Machine-learning estimates, not calculations

{"formula": "wurtzite GaN", "case": "C-Ag pair (Cᵢ–Ag_Ga)", "xc": "ML-predicted hybrid DFT (HSE06)", "pair binding energy (positive means attraction) for EF at the CBM [eV]": 0.53}